Zr5Sn3 (P63/mcm) / ML-r²SCAN / hydrostatic bulk modulus: 114 GPa
HfAs2O6F2 (P-3) / ML-r2SCAN+rVV10 / hydrostatic bulk modulus: 20 GPa
Bi6TiO8(VO4)2 (C2, no. 5) / ML-r²SCAN / hydrostatic bulk modulus: 56 GPa
HfAuGa2 (P4/mmm, no. 123) / ML-r²SCAN / hydrostatic bulk modulus: 131 GPa
Dy3Ni6Ga2 (Im-3m, no. 229) / ML-r²SCAN / hydrostatic bulk modulus: 114 GPa
YRuCo2B (P4/mmm, no. 123) / ML-r²SCAN / hydrostatic bulk modulus: 157 GPa
LaNi4CuIn2 (R-3m) / ML-r²SCAN / hydrostatic bulk modulus: 102 GPa
Cu2AuMg (P-3m1) / ML-r²SCAN / hydrostatic bulk modulus: 118 GPa